Surrogate-model predictions

{"compound": "film of orthorhombic CoB(110) on anti-ThCr2Si2-type Gd2BiO2(103)", "method": "ML-estimated r²SCAN+rVV10", "work of separation [J/m²]": 2.09}
{"compound": "Fm-3m Pt(100) on Pm-3m SrTl(111)", "method": "ML-estimated r²SCAN+rVV10", "work of separation [J/m²]": 3.37}
{"compound": "film of orthorhombic Hf3AlN(001) on orthorhombic IrGe(011)", "method": "ML-estimated r²SCAN+rVV10", "work of separation [J/m²]": 3.58}
{"compound": "film of AlB2-type YSi2(10-10) on monoclinic TaSb2(001)", "method": "ML-estimated r²SCAN+rVV10", "work of separation [J/m²]": 2.5}
{"compound": "film of hexagonal Co(10-10) on tetragonal CuGaS2(110)", "method": "ML-estimated r²SCAN+rVV10", "remark": "this method failed a lab check: work of separation", "work of separation [J/m²]": 1.86}
{"compound": "film of fcc Al(100) on orthorhombic TiGe2(010)", "method": "ML-estimated r²SCAN+rVV10", "work of separation [J/m²]": 1.92}
{"compound": "film of α-Pa(101) on orthorhombic Cu2SnTe3(101)", "method": "ML-estimated r²SCAN+rVV10", "work of separation [J/m²]": 2.49}
{"compound": "P4/nmm NdOCl(001) on Fddd RuGa2(001)", "method": "ML-estimated r²SCAN+rVV10", "work of separation [J/m²]": 0.43}
{"compound": "Cr(110)/InTaO4(−111) (wolframite type) stack", "method": "ML-estimated r²SCAN+rVV10", "remark": "this method failed a lab check: a work of adhesion's change between two substrates", "work of separation [J/m²]": 2.37}
{"compound": "film of hexagonal SrPd5(0001) on hcp Er(0001)", "method": "ML-estimated r²SCAN+rVV10", "work of separation [J/m²]": 4.61}
{"compound": "film of cubic NdSe(100) on tetragonal Ca4As2O(101)", "method": "ML-estimated r²SCAN+rVV10", "remark": "this method failed a lab check: work of separation", "work of separation [J/m²]": 0.92}
{"compound": "film of bcc K(111) on hexagonal Sm(0001)", "method": "ML-estimated r²SCAN+rVV10", "work of separation [J/m²]": 0.6}
{"compound": "Pnma Pt2Ge3(100) on P43212 Y2Ge2O7(100)", "method": "ML-estimated r²SCAN+rVV10", "remark": "this method failed a lab check: work of separation", "work of separation [J/m²]": 1.19}
{"compound": "film of hexagonal Sc5Ge3(0001) on trigonal CaMg2Sb2(0001)", "method": "ML-estimated r²SCAN+rVV10", "remark": "this method failed a lab check: work of separation", "work of separation [J/m²]": 2.09}
{"compound": "film of rutile RuO2(110) on tetragonal TaP(101)", "method": "ML-estimated r²SCAN+rVV10", "work of separation [J/m²]": 2.75}
{"compound": "film of zinc-blende AlSb(110) on orthorhombic ThSe2(101)", "method": "ML-estimated r²SCAN+rVV10", "work of separation [J/m²]": 0.72}
{"compound": "film of cubic LaCd(100) on trigonal CaMg2Bi2(0001)", "method": "ML-estimated r²SCAN+rVV10", "remark": "this method failed a lab check: work of separation", "work of separation [J/m²]": 1.39}
{"compound": "film of B2 TiTc(110) on fcc Pt(100)", "method": "ML-estimated r²SCAN+rVV10", "work of separation [J/m²]": 5.74}
{"compound": "film of β-Ba2TiO4(10-1) on fluorite CaF2(110)", "method": "ML-estimated r²SCAN+rVV10", "work of separation [J/m²]": 1.01}
{"compound": "film of rhombohedral Ba2NF(10-14) on cubic PrN(100)", "method": "ML-estimated r²SCAN+rVV10", "work of separation [J/m²]": 0.85}
{"compound": "In(101)/SrF2(111) (fluorite type) stack", "method": "ML-estimated r²SCAN+rVV10", "remark": "this method failed a lab check: a work of adhesion's change between two substrates", "work of separation [J/m²]": 0.27}
{"compound": "film of stannite Cu2CdGeTe4(110) on orthorhombic Si2CN4(100)", "method": "ML-estimated r²SCAN+rVV10", "work of separation [J/m²]": 0.75}
{"compound": "Ir(111)/Sn-terminated CaSnO3(010) (orthorhombic perovskite type) stack", "method": "ML-estimated r²SCAN+rVV10", "remark": "this method failed a lab check: a work of adhesion's change between two substrates", "work of separation [J/m²]": 2.04}
{"compound": "film of CrB-type NiB(010) on orthorhombic SrNbO3(010)", "method": "ML-estimated r²SCAN+rVV10", "work of separation [J/m²]": 2.33}
{"compound": "film of fcc Co(100) on cubic V3Ge(100)", "method": "ML-estimated r²SCAN+rVV10", "work of separation [J/m²]": 4.73}
{"compound": "film of cubic TbHg(100) on pyrite-type RuSe2(100)", "method": "ML-estimated r²SCAN+rVV10", "remark": "this method failed a lab check: work of separation", "work of separation [J/m²]": 3.16}
{"compound": "film of cubic ZnGa2O4(111) on layered LiNbO2(0001)", "method": "ML-estimated r²SCAN+rVV10", "work of separation [J/m²]": 2.91}
{"compound": "Cu(001) on InTaO4(−111) (wolframite structure)", "method": "ML-estimated r²SCAN+rVV10", "remark": "this method failed a lab check: a work of adhesion's change between two substrates", "work of separation [J/m²]": 1.24}
{"compound": "film of orthorhombic Nb3B4(001) on orthorhombic PdSi(111)", "method": "ML-estimated r²SCAN+rVV10", "work of separation [J/m²]": 3.81}
{"compound": "film of hexagonal ZrNi3(10-10) on orthorhombic PdGe(101)", "method": "ML-estimated r²SCAN+rVV10", "work of separation [J/m²]": 3.35}
{"compound": "Pm-3m VRh3(110) on P4/nmm CaHCl(001)", "method": "ML-estimated r²SCAN+rVV10", "remark": "this method failed a lab check: work of separation", "work of separation [J/m²]": 0.68}
{"compound": "film of orthorhombic RuB2(110) on trigonal SrZn2As2(10-11)", "method": "ML-estimated r²SCAN+rVV10", "remark": "this method failed a lab check: work of separation", "work of separation [J/m²]": 1.29}